Surrogate-model predictions

Formula & Functional & Remark & Result \\
\hline
tetragonal ThOS(001)/tetragonal PbTiO$_3$(100) interface & surrogate r²SCAN+rVV10 & - & separation work 1 J m-2 \\
Pnma Cr3C(011) on Fm-3m GeTe(100) & surrogate r²SCAN+rVV10 & this method failed a lab check: work of separation & separation work 3 J m-2 \\
cubic SrPd$_2$(100)/body-centered cubic Li(110) interface & surrogate r²SCAN+rVV10 & - & separation work 1.9 J m-2 \\
B2 TmTl(111)/D03 LaMg$_3$(111) interface & surrogate r²SCAN+rVV10 & - & separation work 2.3 J m-2 \\
CuPd(110) on Nb2O5(111) (B-type pentoxide structure) & surrogate r²SCAN+rVV10 & this method failed a lab check: a work of adhesion's change between two substrates & ideal work of separation (W$_{sep}$) 1.1 J m-2 \\
cubic TiN(100)/tetragonal SrMoO$_4$(001) interface & surrogate r²SCAN+rVV10 & this method failed a lab check: work of separation & separation work 0.7 J m-2 \\
cubic Pd$_{13}$Te$_3$(111)/cubic SiC$_2$N$_4$(111) interface & surrogate r²SCAN+rVV10 & this method failed a lab check: work of separation & separation work 1.3 J m-2 \\
tetragonal ZrH$_2$(112)/trigonal GaPO$_4$(10-12) interface & surrogate r²SCAN+rVV10 & this method failed a lab check: work of separation & separation work 2.4 J m-2 \\
cubic MgAu(110)/tetragonal Ta$_2$Si(211) interface & surrogate r²SCAN+rVV10 & - & separation work 2.5 J m-2 \\
trigonal Sb$_2$Te(0001)/bcc Cr(100) interface & surrogate r²SCAN+rVV10 & - & separation work 1.8 J m-2 \\
Cu3Au-type NbIr$_3$(100)/cubic TaN(100) interface & surrogate r²SCAN+rVV10 & - & separation work 4.4 J m-2 \\
hexagonal AgCoO$_2$(0001)/tetragonal SnO$_2$(101) interface & surrogate r²SCAN+rVV10 & - & separation work 1.9 J m-2 \\